Values estimated by a neural network for known or invented materials (not calculations):

Calculations on In and As on each other's sites in Nb5In4As4 (space group I4/m) (charge: 0) with ML-r²SCAN yield a site-exchange energy for two neighboring atoms of 1.50 eV.